Estimates, from a fitted model

For each compound: ML-estimated band gap [electron-volts]; ML-estimated Debye temperature [kelvin]; ML-estimated bulk modulus B [GPa]; ML-estimated modulus of rigidity [gigapascals]
Cl$_6$Cs$_2$InK is 4.8, 170, 18.3, 9.4
Si$_3$AsH$_9$ is 5.0, 240, 8.3, 6.0
AlP$_{0.75}$As$_{0.25}$O$_4$ is 7.3, 460, 34.1, 29.5
TlCrIn$_4$Bi$_2$S$_{11}$ is 1.2, 220, 44.8, 23.2
CsTa3S2O12 is 3.9, 320, 60, 39.9
Zn$_{0.92}$Co$_{0.08}$Cd$_3$S$_2$Br$_4$ is 2.9, 170, 27.7, 11.7
RbTbSe$_{1.95}$S$_{0.05}$ is 2.9, 220, 39.4, 24.0
CsNb$_3$Hg$_2$O$_{10}$ is 3.2, 280, 85, 39.8
CdHg(SCAs)4 is 2.3, 150, 14.8, 8.1
HSmS$_2$ is 2.9, 280, 57, 27.3
Ca(ReO$_4$)$_2$ (C2/m, No. 12) is 4.1, 240, 27.3, 16.9
Al0.36In0.64Sb is 0.9, 230, 51, 25.2
RbSnAs is 0.59, 190, 28.9, 15.2
Pnma ScTlS4Ge is 2.1, 240, 35.9, 18.8
Cs$_2$CdSi$_3$Se$_8$ is 2.8, 160, 18.4, 9.9
Cd$_{0.05}$Mg$_{0.95}$CO$_3$ is 6.4, 660, 111, 62
H4.85Gd0.15CNCl is 5.3, 310, 17.3, 9.6
MgLi2SnTe4 is 1.3, 180, 26.4, 9.9
KAg5Se3 is 0.78, 160, 42.2, 13.1
Sr$_7$Ge$_3$AuIO$_{14}$ is 3.1, 330, 82, 34.6
Sr$_2$SiTe$_2$S$_2$ is 2.1, 210, 37.4, 17.9
Ga$_{1.3}$Cu$_{0.7}$Se$_{2.5}$ is 1.6, 250, 49.9, 26.5
AlGe is 0.75, 350, 69, 39.6
Al$_{0.01}$Ga$_{0.99}$N is 3.4, 630, 203, 118